Estimated by a model fitted to DFT

beta-Ga2O3 [C2/m], substitutional B on the Ga site paired with one Cr atom in an interstitial position at nearest-neighbour distance / ML-estimated HSE06 / energy lowering upon pairing, B_Ga(0) + Cr_i(+1) → B_Ga–Cr_i(+1) 0.74 eV
zinc-blende GaAs [F-43m], Al_Ga-Be_i pair / ML-predicted HSE06 / binding energy when E_F lies at the valence band's top 0.02 eV